Surrogate-model predictions

cubic ScRh3(100)/cubic SnTe(100) stack | ML-estimated r2SCAN+rVV10 (remark: this method failed a lab check: work of separation) | work of separation 2.95 J/m²
cubic YSb(100)/cubic V(110) stack | ML-estimated r2SCAN+rVV10 | work of separation 2.58 J/m²
P-6m2 ZrTe(10-10) on F-43m ZnTe(110) | ML-estimated r2SCAN+rVV10 (remark: this method failed a lab check: work of separation) | work of separation 0.22 J/m²
trigonal HfTe2(0001)/tetragonal GeO2(101) stack | ML-estimated r2SCAN+rVV10 (remark: this method failed a lab check: work of separation) | work of separation 0.32 J/m²
hexagonal Ti5Si3(10-10)/hexagonal NbSe2(0001) stack | ML-estimated r2SCAN+rVV10 | work of separation 2.83 J/m²
Im-3m Ta(111) on Pnma BaI2(001) | ML-estimated r2SCAN+rVV10 (remark: this method failed a lab check: work of separation) | work of separation 0.89 J/m²
cubic KI(100)/cubic PbTe(110) stack | ML-estimated r2SCAN+rVV10 | work of separation 0.27 J/m²
tetragonal NbAs(101)/cubic PbTe(110) stack | ML-estimated r2SCAN+rVV10 (remark: this method failed a lab check: work of separation) | work of separation 1.09 J/m²
cubic MgS(100)/rhombohedral LaAlO3(01-12) stack | ML-estimated r2SCAN+rVV10 | work of separation 1.13 J/m²
cubic Ti3AlN(100)/trigonal TiS2(0001) stack | ML-estimated r2SCAN+rVV10 (remark: this method failed a lab check: work of separation) | work of separation 2.13 J/m²
cubic Ti3AlC(110)/hexagonal Co(10-10) stack | ML-estimated r2SCAN+rVV10 | work of separation 5.31 J/m²
Si-ended Mo5Si3(110)–Ca(001) interface | ML-estimated r2SCAN+rVV10 (remark: this method has passed no lab check, and failed one on pairs that react) | work of separation 2.18 J/m²